1. Ba6AgIn (space group I4/mmm): ML-r²SCAN formation energy per atom -0.20 eV atom⁻¹
2. orthorhombic HfZr2N (space group Immm, No. 71): ML-r²SCAN formation energy per atom -1.01 eV atom⁻¹